- ZrTe2O8 (P-3m1): ML-r2SCAN+rVV10 and r2SCAN Fröhlich α (electrons) 1.98
- BaY4Si6Ge2 (Pmmn): ML-r2SCAN λ × ρ0 24.8 ×10⁻¹⁶ Ω m²